Values estimated by a neural network (not calculations)

At the ML-r²SCAN with HSE06 band edges level, the point defect Sn_{Sr} in SnZnSrF6 in No. 149 (remark: further charges may be stable) shows an acceptor level (0/-) above E_v of 3.9 eV.
At the ML-r²SCAN+rVV10 level, a neutral Sb vacancy in Sr2ScSbO6 in Fm-3m (Sb-rich) shows a formation enthalpy of 11.9 eV.
According to ML-r²SCAN+rVV10, non-crystalline GeHfNbOx (Ge:Hf:Nb = 37:35:28) (remark: a learned potential made the glass) has a formation energy relative to the pure elements of -2.7 eV/atom.
At the ML-r²SCAN+rVV10 level, the (010) surface of SiTe3 in Pmm2 shows a surface energy of 0.2 J/m².
At the ML-r²SCAN level, Gd4Si3S12 in No. 14 (remark: without LO-TO splitting) shows a maximum zone-center phonon frequency (no LO-TO splitting) of 595 cm⁻¹.
According to ML-r²SCAN on a learned potential's paths, Ti vacancy hopping in VSn3Ti16O40 in No. 1 (ion charge: 2, path: the easiest) has a migration barrier of 2.4 eV.
At the ML-r²SCAN level, Ti10Sc2SrGe8O8 in No. 166 shows an estimated bandgap of 0.0 eV.
At the ML-r²SCAN level, Sr8Cu8BiP7 in P-6m2 shows a bulk modulus of 63 GPa.
According to an ML model of a learned potential, non-crystalline SiScMgOx (Si:Sc:Mg = 50:40:10) has a density (d) of 2.9 g cm⁻³.
According to ML-r²SCAN+rVV10, TiNbTe5PS in P-1 has an estimated bandgap of 0.0 eV.
According to ML-r²SCAN, V5Rb2KO14 in No. 43 (for T = 300 K) has an isotopically pure κ_ph of 0.6 W/(m K).
At the ML-r²SCAN level, the interface between YSe and ZnSe(001) shows an interfacial energy per unit area (γ_int) of -0.9 J/m².